ML-r²SCAN+rVV10 predicts that the Mo(110)/PbI2 monolayer junction has a work of adhesion W_adh for rigid separation of 2.1 J/m^2.
ML-DFT (r2SCAN) predicts that ZrTa2Sn3Pd12Pt6 (P-62m) has a ħω_p of 2.6 eV.
ML-r²SCAN with HSE06 band edges predicts that N substituting for O in BaAgP3O9 (P2_12_12_1) (growth conditions most conducive to defect formation) (remark: further charges may be stable) has a defect formation energy at mid-gap of 1.6 eV.
ML-DFT (r2SCAN) predicts that Sb2O3 (R-3c) has a clamped-ion permittivity ε∞ computed with the r2SCAN functional of 4.6.
ML-DFT (r2SCAN) predicts that non-crystalline Al0.5La0.4Ta0.1O1.6 (remark: a learned potential made the glass) has a predicted energy gap including band tails of 4.2 eV.
ML-DFT (r2SCAN) gives AlAgTeF6 (Cmc2_1) a mh of 12 m₀.
ML-r²SCAN+rVV10 with HSE06 band edges gives the MgB9N(0001)/Rb2PbCl6(100) heterojunction a valence band step from Rb2PbCl6 to MgB9N of 1.3 eV.
ML-DFT (r2SCAN) gives the FeGaAl2(111) surface (I4/mmm) a work function φ of 4.3 eV.
ML-DFT (r2SCAN) gives the Nb4CN3(201) surface (Cmmm) a specific surface energy of 1.5 J/m^2.
ML-hybrid DFT (HSE06) predicts that Ge on As's site in CuGa3As2Te2 (P-4m2) (remark: further charges may be stable) has a (0/−) acceptor level above the valence band of 0.0 eV.
ML-DFT (r2SCAN) predicts that the LiCaVO4(101) surface (I-4) has a specific surface energy of 0.7 J/m^2.
ML-r²SCAN+rVV10 gives Eu5GaCl4 (I4/m) a modulus of rigidity of 20 GPa.